ML-r²SCAN predicts that La4ZnIn12 (Pmmm) has an estimated band gap of 0.0 eV.
ML-r²SCAN gives LiSr4CeCd4Sb7 (P21) a bulk modulus of 40 GPa.
ML-r2SCAN+rVV10 predicts that the (010) surface of Ge2Se3 (Fdd2) has a surface energy of 0.3 J/m2.
ML-r2SCAN+rVV10 predicts that CAsN3 (R32) has an estimated band gap of 2.4 eV.
ML-r2SCAN+rVV10 predicts that RbInSe2 (I4/mcm) has an estimated band gap of 2.2 eV.
ML-HSE06 predicts that the (221) surface of InSb (F-43m) (from the bulk band edges) has an ionization potential of 4.7 eV.
an ML model of a learned potential gives Mg21.9Si14.9Y4.6O58.6 glass a density of 3.1 g/cm³.
ML-r²SCAN gives In10Te2C5S3 (I-4) a static dielectric constant of 15.